ML-r2SCAN+rVV10 predicts that trigonal InNi3Ag3Se10 (P-3m1) has a shear modulus μ of 19.3 GPa.

ML-r2SCAN+rVV10 gives monoclinic Sr3Ge2O7 (P21/m) a shear modulus μ of 32.9 GPa.

ML-r2SCAN+rVV10 gives trigonal HgTiSeO6 (P312) a shear modulus μ of 36.1 GPa.

ML-DFT (r2SCAN) gives hexagonal InGeSiAs (P63/m) a shear modulus μ of 35.4 GPa.

ML-DFT (r2SCAN) predicts that tetragonal BaThZn2 (P4/mmm) has a shear modulus μ of 23.8 GPa.

ML-DFT (r2SCAN) predicts that monoclinic YHf2Nb2Cu3O9 (Pm) has a shear modulus μ of 63 GPa.

ML-DFT (r2SCAN) predicts that monoclinic Gd2In2GaO7 (Cm) has a shear modulus μ of 55 GPa.

ML-DFT (r2SCAN) predicts that TaPd5Be2 (P4/nmm) has a shear modulus μ of 78 GPa.

ML-DFT (r2SCAN) gives monoclinic Eu3Al2Ga4O12 (C2) a shear modulus μ of 52 GPa.

ML-r2SCAN+rVV10 predicts that triclinic Cd4ZnBe3Se8 (P1) has a shear modulus μ of 26.7 GPa.

ML-r2SCAN+U predicts that TlCu2O2(PO4) (Pm) has a shear modulus μ of 36.8 GPa.

ML-DFT (r2SCAN) predicts that orthorhombic SrNdAlO4 (Cmcm) has a shear modulus μ of 101 GPa.